Surrogate-model predictions for materials that may not exist (not first-principles results).

formula  space group  method  static ε_r
YIrO₃  Pnma  ML-DFT (r2SCAN)  17.1
LiFe₂F₇  P2₁/c  ML-r2SCAN+U and HSE06  8.0
YHfTaO6  Pna21  ML-hybrid DFT (HSE06)  22.1
Sr₃CdPdO₆  Cmce  ML-DFT (r2SCAN)  14.1
Mg₄Bi₆O₁₉  I23  ML-DFT (r2SCAN)  12.7
Cd₂ZnTeSe₂  P2₁/c  ML-r2SCAN and r2SCAN+rVV10  10.2
NaSn₂N₃  Cmc2₁  ML-DFT (r2SCAN)  10.6
GeF₂  C2/c  ML-DFT (r2SCAN)  15.9
Sr₁₂TiPd₂O₁₈  P-1  ML-DFT (r2SCAN)  17.7
HfV2O7  Pa-3  ML-DFT (r2SCAN)  14.7
ordered GaSb₀.₂₅As₀.₇₅  Cm  ML-r2SCAN and r2SCAN+rVV10  14.5
LTO La₂CuO₄  -  ML-r2SCAN and HSE06  22.5